Values estimated by a neural network

Q: What does ML-r²SCAN give for Ge<sub>6</sub>Hf<sub>3</sub>P<sub>2</sub> (#139)?
A: The Fermi velocity v<sub>F</sub> (rms) is 7.39 ×10⁵ m/s.

Task: estimate the ML-r²SCAN+rVV10 result for Ge<sub>10</sub>H<sub>10</sub>N<sub>2</sub>O<sub>2</sub> (#14).
Answer: atomisation energy per atom 3.63 eV per atom

Task: estimate the ML-r²SCAN result for HfW3 (Cmmm).
Answer: predicted fundamental gap including spin–orbit effects 0.00 eV

Task: estimate the ML-r²SCAN+rVV10 result for amorphous Ti<sub>0.5</sub>P<sub>0.39</sub>Al<sub>0.11</sub>O<sub>2.14</sub> (remark: a learned potential made the glass).
Answer: mean coordination of the cations 4.66